Approximate values: calculated results with some random noise added.

The approximate r2SCAN+rVV10 number for the work of separation of the Cu(001)/Sn-ended Zr2SnC(0001) interface is 2.39 J/m^2.
Checked the approximate HSE06+SOC shift in the Schottky barrier for electrons for the sulfur interstitial at site 3 (3 Ti, 1 Ge and 3 Si neighbours) in an amorphous Ti0.50(Si,Ge)0.50 contact layer on Si0.5Ge0.5 (sample 10) and got -0.01 eV.
With the approximate DFT-r2SCAN functional, the maximum saddle-point energy of jumps in which the solute moves for the aluminum–vacancy pair moving on the silicon sublattice in SiC (F-43m, cubic, 3C, q=-1) (remark: The program warned of excitonic_instability at the lowest form or on the highest hop, so an electronic state may not be the lowest; At the highest saddle the closed shell isn't the lowest electronic state; If the spin changes on the way, to 2 unpaired electrons, the barrier in r2SCAN could be as low as 4.79 eV; If the spin changes on the way, to 2 unpaired electrons, the barrier in HSE06 could be as low as 5.42 eV) works out to 4.62 eV.
We report the approximate DFT-r2SCAN change in the band offsets of GaP relative to Si for tin occupying the silicon site at the interface of GaP grown on (001)-oriented silicon (0.84×10¹⁴ per cm²) as 0.0 eV.
What does approximate PBE0 give for the (+2/+1) double donor level above the valence band of C on N's site next to O on N's site in beta-Si3N4 (P63/m)? 0.70 eV.
With approximate DFT-r2SCAN, the energy change on moving the impurity from bulk germanium to the interface for nitrogen substituted for germanium or silicon at the interface of Ge grown on Si(111) (1.95×10¹⁴ per cm²) (remark: another sort of site lies lower) is -0.62 eV.
Density functional theory with approximate r2SCAN+rVV10 with HSE06 band edges puts the valence band offset Ev(La2Hf2O7) − Ev(LaAlO3) for the cubic La2Hf2O7(110)/rhombohedral LaAlO3(10-14) interface at about -0.03 eV.
The grain boundary segregation energy for the lowest-energy site for a solid solution of potassium in rhodium at a temperature of 900 K, according to approximate DFT-r2SCAN, is -2.12 eV.
We consider Ga for Si in plane 1 (site 1, with 3 Ge and 1 Si as neighbours) at a contact of amorphous Ti0.50(Si,Ge)0.50 on Si0.5Ge0.5, wide sample 10, for which the approximate HSE06+SOC shift in the Schottky barrier for electrons is 0.0 eV.
